Learned estimates of DFT results for known or invented materials:

With ML-r2SCAN meta-GGA, we obtain for TiV5W4 (space group P4/mmm) a bulk over shear modulus of 3.82. Calculations on Al1 Pt1 Rh1 Ru1 Sn8 (space group P3m1) with ML-r2SCAN meta-GGA yield a bulk over shear modulus of 3.25.